Estimated by a model fitted to DFT

formula & space group & case & functional & result \\
\hline
monoclinic hafnium(IV) oxide & P2$_1$/c, No. 14 & carbon atom occupying a hafnium lattice site adjacent to a boron atom occupying a hafnium lattice site & estimated HSE06 hybrid DFT & pairing energy (neutral pair from neutral constituents, positive = bound) 1.34 eV \\
sapphire (aluminum(III) oxide) & - & iron atom occupying an aluminum lattice site adjacent to a boron atom occupying an aluminum lattice site & surrogate HSE06 hybrid DFT & pairing energy ($\mathrm{B_{Al}}$[0] + $\mathrm{Fe_{Al}}$[2-] → ($\mathrm{B_{Al}}$-$\mathrm{Fe_{Al}}$)[2-], positive = bound) 0.7 eV \\
elemental silicon & - & vanadium in an interstitial position adjacent to interstitial silicon & ML-estimated HSE06 hybrid DFT & pairing energy (neutral pair from neutral constituents, positive = bound) 2.46 eV \\
α-quartz silicon(IV) oxide & P3$_2$21, No. 154 & lithium in an interstitial position adjacent to a lutetium atom occupying a silicon lattice site & ML-estimated HSE06 hybrid DFT & pairing energy ($\mathrm{Lu_{Si}}$[-] + $\mathrm{Li_{i}}$[+] → ($\mathrm{Lu_{Si}}$-$\mathrm{Li_{i}}$)[0], positive = bound) 1.46 eV \\
wurtzite GaN & P63mc & Ba on Ga's site next to Sc on Ga's site & ML-predicted HSE06 hybrid DFT & pairing energy (neutral pair from neutral constituents, positive = bound) 0.13 eV \\
zincblende carborundum & - & nitrogen atom occupying a carbon lattice site adjacent to a beryllium atom occupying a silicon lattice site & ML-estimated HSE06 hybrid DFT & pairing energy ($\mathrm{Be_{Si}}$[-] + $\mathrm{N_{C}}$[+] → ($\mathrm{Be_{Si}}$-$\mathrm{N_{C}}$)[0], positive = bound) 1.17 eV \\